crystal & symmetry & method & absorptive part of the interband relative permittivity at 0.75 eV \\
\hline
hexagonal Zr3IrAl3Si2 & P-62m & ML-r2SCAN & 33.2 \\
tetragonal V4Ta3Ga & P4/mmm & ML-r2SCAN & 59 \\
orthorhombic TiRhAg & Cmcm & ML-r2SCAN & 39.4 \\
rhombohedral MgTi6Ru7 & R-3 & ML-r2SCAN & 18.3 \\
BaIn6Bi4 & P-6m2 & ML-r2SCAN+rVV10 & 58 \\
CaRhAu2 & P-6m2 & ML-r2SCAN & 35.9 \\
trigonal Ta6NbMo2 & P-3m1 & ML-r2SCAN & 43.1 \\
tetragonal Ca4Al7Fe9Cu8Au2 & P4 & ML-r2SCAN & 54 \\
HfZnGa3CuIr2 & P4/mbm & ML-r2SCAN & 37.4 \\
monoclinic Sr2Ag6HfSn & C2/m & ML-r2SCAN & 43.9 \\
cubic MgPtCuCd & F-43m & ML-r2SCAN & 30.0 \\
Y4TiZn3 & P4/mmm & ML-r2SCAN & 31.8 \\
tetragonal Zr5Hg2In & I4/mmm & ML-r2SCAN & 52 \\
tetragonal Ca24Zn3In8Pt & P42/mnm & ML-r2SCAN & 46.5 \\
tetragonal LuTe4 & P4/mcc & ML-r2SCAN+rVV10 & 10.5 \\
trigonal Sr2Pd2Al & P-31c & ML-r2SCAN & 48.6 \\
tetragonal Tb2MgGe2 & P4/mbm & ML-r2SCAN & 15.6 \\
monoclinic ScRhZn2 & P21/m & ML-r2SCAN & 42.6 \\
Au6AlSr & P4/mmm & ML-r2SCAN & 54 \\
Ba8Sr4Ga3Au9 & Pmm2 & ML-r2SCAN & 37.1 \\
CaAg6Ge2 & P4/mmm & ML-r2SCAN & 37.7 \\
AgZnIn4 & P4/mmm & ML-r2SCAN & 55 \\
orthorhombic LaPd7Cu5 & Imm2 & ML-r2SCAN & 46.8 \\
hexagonal Ba10Sb3PdPt3Au3 & P-6m2 & ML-r2SCAN & 9.7 \\